Ta-Mn-Ru compound Ta3MnRu4 (Pmmm, No. 47) / ML-r²SCAN / plasma frequency 3.39 eV
glassy Si0.56Al0.44OxNy (N/(N+O) = 0.29) / ML-r²SCAN (remark: a learned potential made the glass) / static dielectric constant 7.13
amorphous ZrO2 with a Sc3Tc metal gate / ML-r²SCAN (remark: a learned potential made the glass) / unrelaxed work of separation 4.41 J/m²
NaLiCd2As2S6 (P-1, No. 2) / ML-r²SCAN / electronic permittivity 5.54
V-Rh-In compound V2Rh3In (P-3m1, No. 164), (01-11) facet / ML-r²SCAN / surface energy 1.92 J/m2
Lu11Ni4In9 (Cmmm), (110) surface / ML-r²SCAN / work function 3.53 eV
KNa2Pb3Mg3As3Se12 (P2/m, No. 10) / ML-r²SCAN / formation energy -0.86 eV/atom
1L-PtTe2 contacted by VN(100) / ML-r²SCAN+rVV10 with HSE06 band edges (remark: this method failed a lab check) / electron barrier 0.51 eV
BeSO4 (R-3, No. 148) / ML-r²SCAN / mean linear thermal expansion at 300 K 11.2 ppm/K
Li-Al compound LiAl2 (Fd-3m, No. 227), (100) facet / ML-r²SCAN+rVV10 / surface energy 0.98 J/m2
Chevrel-phase DyMo6S8 / ML-r²SCAN / shear modulus 47.0 GPa
amorphous SiO2/HfO2 with an oxide layer of 75% Nd and 25% Ta / ML-r²SCAN (remark: a learned potential made the glass; this method failed a lab check; the HfO2 is largely crystalline) / threshold shift -0.426 V